Estimates from a network trained on simulations.

compound	method	remark	work of separation [J/m²]
Hf5Te4(110)/Ca2Ge(100) stack	ML-r2SCAN+rVV10	this method failed a lab check	0.9
TiO2(101) [I4_1/amd]/CaSc2O4(001) stack	ML-r2SCAN+rVV10	this method failed a lab check	1.5
Ni3S2(10-11)/Bi12GeO20(110) stack	ML-r2SCAN+rVV10	this method failed a lab check	0.7
YSi(001)/Na2Te(110) stack	ML-r2SCAN+rVV10	this method failed a lab check	0.7
Fd-3m YNi2(111) on P63/mmc Ru(0001)	ML-r2SCAN+rVV10	this method failed a lab check	3.9
P-4m2 HgCdTe2(112) [zincblende (110)] on R-3m NaErS2(0001)	ML-r2SCAN+rVV10	this method failed a lab check	0.3
F-43m CuI(110) on Pmmm KAuO2(010)	ML-r2SCAN+rVV10	this method failed a lab check	0.2
Ni5Ge3(100)/Ba2ZrO4(001) stack	ML-r2SCAN+rVV10	this method failed a lab check	1.4
Im-3m Na(100) on P21/c As2Se3(010)	ML-r2SCAN+rVV10	this method failed a lab check	1.1
Ni2Si(100)/La2SiO5(100) stack	ML-r2SCAN+rVV10	this method failed a lab check	1.5
Bi2MoO6(120)/Bi2Te3(0001) stack	ML-r2SCAN+rVV10	this method failed a lab check	0.3
Ga2AsP(001) [zincblende (100)]/BaSi2O5(100) stack	ML-r2SCAN+rVV10	this method failed a lab check	0.6